the ScPt–InAs (001) interface was studied in ML-DFT (r2SCAN), where its specific interfacial energy equals 0.29 J/m².

Within ML-r²SCAN+rVV10 with HSE06 band edges, NiAl(110) on Hf-ended SrHfO3(010) (orthorhombic perovskite structure) is found to have an electron injection barrier of 2.41 eV.

Within ML-r²SCAN+rVV10, SrBa8As4Br5 (space group Pmmn, orthorhombic) is found to have an ωp of 1.82 eV.

Within ML-DFT (r2SCAN), PdLi5Ti6 (space group Immm, orthorhombic) is found to have a predicted E_gap of 0.00 eV.